monoclinic SrNiBi8Te9Se5 [C2/m] by ML-r2SCAN meta-GGA → hole mass 0.58 m0
a-Ti–Nb–Al–Zr–O (15.7 at.% Ti, 12.9 at.% Nb, 1.6 at.% Al, 1.3 at.% Zr and 68.6 at.% O) by ML-r²SCAN+rVV10 (remark: a learned potential made the glass) → mass per unit volume 4.23 g/cm^3
SrLaGaAsSe2 [P-1] by ML-r2SCAN meta-GGA → optical permittivity ε_opt 7.54
amorphous Zn47Si36W17 oxide by ML-r2SCAN meta-GGA (remark: a learned potential made the glass) → static relative permittivity 8.3
trigonal KHSeO4 [P31c] by ML-r2SCAN meta-GGA → hole mass 10.7 m0
Ba4C3O10 [I4/mmm], interstitial H by ML-HSE06 hybrid DFT (remark: further charges may be stable) → charge-state transition level (0/+1) referenced to the VBM 3.30 eV
cubic HfAl4CdO9 [P-43n], O-site vacancy by ML-r²SCAN with HSE06 band edges (remark: further charges may be stable) → charge-state transition level (-1/0) referenced to the VBM 5.36 eV
Ti3Ga [Pmmn], Ga and Ti on each other's sites, charge: 0 by ML-r2SCAN meta-GGA → antisite pair formation energy (nearby sites) 1.21 eV